strontium trisulfide (Aea2, #41)
functional: ML-r2SCAN
ε(0): 10.8

R-3m LiPb(11-20) on R-3 ZnTiO3(0001)
functional: ML-r2SCAN+rVV10
remark: this method failed a lab check
work of separation W_sep: 1.24 J m-2

OsNd2Si2 (101) (C2/m, #12)
functional: ML-r2SCAN+rVV10
work function: 2.95 eV

Al8H12N6O4 (P-1, #2)
functional: ML-HSE06
estimated E_g: 4.77 eV

amorphous Bi0.33Ta0.25Ti0.21La0.21O1.86
functional: ML-r2SCAN with HSE06's shift
remark: a learned potential made the glass; this method failed a lab check
estimated E_Tauc: 3.91 eV

V2CaAs2 (I4/mmm, #139)
functional: ML-r2SCAN
G-modulus: 30.8 GPa

cubic NdSb(100) on top of tetragonal GdVO4(100)
functional: ML-r2SCAN+rVV10
remark: this method failed a lab check
work of separation W_sep: 0.77 J m-2

interface of InGaP (31.25% In) with Ge grown on GaP(001)
functional: ML-HSE06 + spin-orbit coupling
remark: this method failed a lab check
valence band offset of In0.3125Ga0.6875P with respect to Ge: -1.11 eV

Ti4CaO9 (0001) (R-3m, #166)
functional: ML-r2SCAN
ionization potential: 6.04 eV

SnP2Te6 in bilayer form
functional: ML-r2SCAN+rVV10
remark: this method failed a lab check
ideal work of separation: 0.300 J m-2

amorphous Se0.63Ge0.24As0.13
functional: ML-r2SCAN+rVV10
remark: a learned potential made the glass
gravimetric density: 4.21 g/cm³

AlGaNi2S5 (P4/nmm, #129)
functional: ML-r2SCAN+rVV10
G-modulus: 29.9 GPa

rhombohedral Ba2BiSbO6(11-20) covered by cubic Na2Te(110)
functional: ML-r2SCAN+rVV10 with HSE06 band edges
valence band offset of Na2Te with respect to Ba2BiSbO6: 0.45 eV

AgCa2O4B (100) (P2_1/c, #14)
functional: ML-r2SCAN
ionization potential: 5.01 eV

elemental antimony (R-3m, #166), isolated W impurity
functional: ML-r2SCAN+rVV10
enthalpy of solution from the pure element: 3.23 eV

rhombohedral Ca2AsI(10-14) contacted by cubic Pt(100)
functional: ML-r2SCAN+rVV10 with HSE06 band edges
remark: this method failed a lab check
n-type Schottky barrier height: 0.95 eV

Ni2Fe2CrTa5 (110) (P1, #1)
functional: ML-RPBE
H adsorption energy (RPBE): -0.84 eV

MgTl2Y (P4/nmm, #129)
functional: ML-r2SCAN
estimated E_g: 0.00 eV

HfTi on amorphous HfO2 with 4.5 O/nm² between them
functional: ML-r2SCAN
remark: a learned potential made the glass
unrelaxed interfacial separation energy per unit area: 3.72 J m-2

cubic LaN(100) covered by cubic Ar(100)
functional: ML-r2SCAN+rVV10 with HSE06 band edges
valence band offset of Ar with respect to LaN: -7.23 eV

tetragonal Ba2PbO4(001) covered by tetragonal Si3Ge(112) [diamond structure (110)]
functional: ML-r2SCAN+rVV10 with HSE06 band edges
valence band offset of Si3Ge with respect to Ba2PbO4: 2.10 eV

amorphous Al57Si43 oxynitride with 39% N
functional: ML-r2SCAN+rVV10
remark: a learned potential made the glass
gravimetric density: 2.97 g/cm³

rubidium tetrafluoroaluminate (Pmmn, #59)
functional: ML-r2SCAN and HSE06
ε(0): 6.04

GaBa2SbO6 (R-3m, #166)
functional: ML-r2SCAN
remark: without LO-TO splitting
ω_max(Γ): 748 cm⁻¹

Fe2MgCa2Si3O12 (P1, #1)
functional: ML-r2SCAN
m_h: 8.8 m0

matlockite-type gadolinium oxide chloride
functional: ML-r2SCAN+rVV10 and HSE06
ε(0): 14.5

HgZn4Te5 (I-4m2), Zn migration by the interstitial mechanism, charge: 2, path: the easiest
functional: ML-r2SCAN on a learned potential's paths
migration energy barrier: 0.57 eV

Cu2SiS3 (Fdd2, #43), fluorine dopant on a sulfur site
functional: ML-HSE06
remark: further charges may be stable
(1+/0) level relative to the valence band maximum: 1.36 eV

Zn49ScLi3Ba4 (P4/mmm, #123)
functional: ML-r2SCAN
bulk resistivity at room temperature: 29.9 μΩ-cm

Ga3Se3I (Pnma, #62)
functional: ML-HSE06
ε_∞: 6.01

Ga4Co3 (0001) (R-3m, #166)
functional: an ML model of the study of adsorption in HSE06+D4 (starting from r2SCAN's structures)
ΔE_ads(HCOO) at the HSE06-D4 level: -1.67 eV

Sr5Si2Pd17 (R-3m, #166), neutral palladium monovacancy, Pd-rich conditions
functional: ML-r2SCAN
formation energy: 0.71 eV